Rough figures, taken from calculations and perturbed at random

## wurtzite GaN (P63mc), C on N's site next to Mn on Ga's site
approximate HSE06 results
0/-1 level relative to the VBM: 1.69 eV

## Hf0.5Zr0.5O2 in hafnia's polar orthorhombic form, with Hf and Zr in alternate (001) planes, Ga at a Hf site
approximate HSE06 results
remark: the host may rearrange around Ga_Hf(+1)
transition level above valence band (+1/0): 0.29 eV

## fluorite CaF2, nearest-neighbour pair of La occupying one Ca site and a single La atom replacing Ca
approximate HSE06 results
+2/+1 thermodynamic level below the CBM: 2.08 eV

## 4H-SiC, complex of interstitial carbon and an extra, interstitial oxygen atom
approximate HSE06 results
fixed-charge binding energy for C_i(+1) + O_i(0) → C_i–O_i(+1): 2.88 eV

## cubic diamond (C), S on C's site next to a vacancy of C
approximate HSE06 results
position of the -1/-2 level above the VBM: 4.37 eV

## zinc-blende GaP, oxygen replacing a phosphorus atom
approximate HSE06 results
transition level below conduction band (+1/0): 0.4 eV

## HfSiO4 (I41/amd), Al_Si-La_Hf pair
approximate HSE06 results
remark: Al_Si–La_Hf can rearrange into a lower defect
pair binding energy (Al_Si(0) + La_Hf(-1) → Al_Si–La_Hf(-1)): -0.03 eV

## β-Si3N4, H_i defect and one P atom in place of a host Si atom on neighbouring sites
approximate HSE06 results
complex binding energy with E_F at mid-gap: 0.24 eV

## WSe2 (P63/mmc), interstitial P carrying total charge +1, bulk 2H
approximate HSE06 results
remark: r2SCAN's barrier changed by +0.12 eV from the smaller supercell to the larger, so it may not be converged in the cell's size; At the lowest form or the saddle a carrier is only weakly bound, and spreads over much of the supercell
migration enthalpy (within the (0 0 1) plane): 1.43 eV

## zincite (ZnO), substitutional Sn on the Zn site next to N at a site normally held by O
approximate HSE06 results
defect-pair binding energy for N_O(-1) + Sn_Zn(+2) → N_O–Sn_Zn(+1): 1.94 eV

## quartz (SiO2) (P3221), C at a site normally held by O next to one Sn atom in place of a host Si atom
approximate HSE06 results
charge-conserving binding energy for C_O(0) + Sn_Si(0) → C_O–Sn_Si(0): 1.32 eV

## β-Ga2O3, nearest-neighbor pair of a Cl_O substitution and beryllium replacing a gallium atom
approximate HSE06 results
energy gain upon Be_Ga(0) + Cl_O(+1) → Be_Ga–Cl_O(+1): 1.29 eV